These notes report only estimates from a machine-learned model of what the named methods would give, not calculations or measurements. Some random noise has been added.

With the ML-estimated r2SCAN functional, the segregation energy per atom (most stable interface position minus a position inside the semiconductor) for a single Nb interstitial at the YB2/Si(111) interface (remark: an idealized interface) works out to -0.7 eV.
This section concerns an interface between Hf3Ge2 (U3Si2 type) and Si(001) containing an interstitial W atom (remark: an idealized interface), whose minimum segregation energy (interface minus semiconductor interior, at the most favourable site) in ML-estimated r2SCAN is about -3.4 eV.
The ML-estimated r2SCAN functional places the best-site segregation energy for a single Pt interstitial at the plane of contact between Er5Si3 (Mn5Si3 type) and Ge(001) (remark: an idealized interface) at -3.3 eV.
The ML-estimated r2SCAN result for the segregation energy (best interface site versus semiconductor bulk, negative values favour pile-up) of the Cr interstitial at the interface of amorphous TaYO4 on Si(001) (remark: an idealized interface; a learned potential made the glass) is 0.2 eV.
In the case of the amorphous Ho2Si2O7/Si(001) interface with one B atom in place of a host Si atom (remark: an idealized interface; a learned potential made the glass), the dopant segregation energy (positive if the dopant prefers the semiconductor interior to every interface site) from ML-estimated r2SCAN is about -0.4 eV.
The ML-estimated r2SCAN value of the dopant segregation energy (positive if the dopant prefers the semiconductor interior to every interface site) for a substitutional Sb atom at the junction of Ni3Sn4 and Si(111) (remark: an idealized interface) is -1.2 eV.
For Ni2Ge on Si(110) with the Co interstitial at the interface (remark: an idealized interface), ML-estimated r2SCAN gives the segregation energy (final minus initial energy as the dopant leaves the semiconductor interior for the best interface site) as about -2.1 eV.
Q: What is the ML-estimated r2SCAN dopant segregation energy (best interface site relative to the semiconductor interior, negative if the interface is preferred) for an extra Co atom between lattice sites at an interface site in the Zr2Si (relaxed from COD 2310931)/Ge(001) stack (remark: an idealized interface)? A: -2.4 eV.
Here the segregation energy (negative when the best interface site is more stable than a site inside the semiconductor) for the F interstitial at the interface between amorphous SiO2 and SiGe3(001) (remark: an idealized interface; a learned potential made the glass) is given by ML-estimated r2SCAN as about -1.4 eV.
The interfacial segregation energy obtained with ML-estimated r2SCAN for C substituting for Si at the plane of contact between IrGa and Si(111) (remark: an idealized interface) is about -0.5 eV.
According to ML-estimated r2SCAN, the interfacial dopant segregation energy for the Mn interstitial at the interface of Zr5Ge3 on Si(001) (remark: an idealized interface) equals -2.8 eV.
ML-estimated r2SCAN predicts the best-site segregation energy (interface minus semiconductor interior) for interstitial Mo where Ni3Sn4 (relaxed from COD 2106093) meets Si(111) (remark: an idealized interface) to be -2.7 eV.
